Approximate values: calculated results with some random noise added.

For the conduction band offset ΔE$_{c}$ (positive if lower in BiInO$_{3}$) of Fm-3m MgS(100) on Pna21 BiInO3(110), approximate r2SCAN+rVV10 with HSE06 band edges yields about 1.19 eV.
The approximate r2SCAN+rVV10 with HSE06 band edges prediction for the valence band offset ΔE$_{v}$ (positive if lower in Na$_{2}$S) of a film of NaInSe$_{2}$ (10$\bar{1}$4) on Na$_{2}$S (111) is about -0.02 eV.
Next is a PbO/BiITe van der Waals heterostructure, where approximate r2SCAN+rVV10 with HSE06 band edges puts the conduction band offset ΔE$_{c}$ (positive if lower in BiITe) at 2.78 eV.
As for zinc replacing copper neighboring the oxygen vacancy in Cu$_{2}$O (cuprous oxide) (Pn$\bar{3}$m), the E$_{bind}$ for neutral pair from neutral constituents (positive = bound) with approximate HSE06 comes out at about 0.1 eV.
Applied to N on O's site next to a vacancy of O in bixbyite In2O3 (Ia-3) (remark: the host may rearrange around N_O–v_O(+4)), approximate r²SCAN gives the metastable ε(4+/3+) − E$_{v}$ as 0.1 eV.
